Neither calculated nor measured, every value below is a machine-learned model's estimate of what the named method would find. Some random noise has been added.

What does surrogate HSE06 give for the pair stabilization energy (energy saved by combining two neutral defects into a neutral complex) of the nearest-neighbour configuration of Te substituting for Ge and In substituting for Ge in Ge? about 1.7 eV.
Method: surrogate r2SCAN+rVV10; property: work of separation (relaxed separated slabs minus the joined interface, per unit area, with the impurity on its preferred side); structure: W(110) in contact with B-ended HfB2(0001) (aluminium diboride structure) across an interface containing S at 0.42 monolayer coverage (remark: this method has passed no lab check, and failed one on pairs that react); value: 0.4 J/m².
We report the surrogate r2SCAN interface segregation energy (lowest-energy interface site minus semiconductor bulk site) for substitutional Be on the Si site where V3Ge meets Si(110) (remark: an idealized interface) as -2.2 eV.
The surrogate r2SCAN result for the dopant segregation energy (positive if the dopant prefers the semiconductor interior to every interface site) of one Ru atom in an interstitial position placed at the Ba-on-Si(001) interface (remark: an idealized interface) is -1.4 eV.
The interfacial work of separation (both surfaces relaxed, impurity retained by the one that binds it more strongly) for Nb(110) on LaOCl(001) (matlockite structure) with F at an areal density of 5.9 nm^-2 trapped beneath the film (remark: not checked against measurements), according to surrogate r2SCAN, is 0.4 J/m².
For the relaxed separation energy per unit area for the Cd(0001)/B-ended ZrB2(0001) (aluminium diboride structure) stack with an amount of H equivalent to 3/4 ML between the layers (remark: not checked against measurements), the surrogate r2SCAN value is 0.10 J/m2.
The value we adopt for the surrogate r2SCAN interfacial work of separation (both surfaces relaxed, impurity retained by the one that binds it more strongly) of a film of Re(0001) on molybdenum disilicide-type MoSi2(001) with 9.8 atoms of C per square nanometre at the interface (remark: not checked against measurements) is about 2.99 J/m².
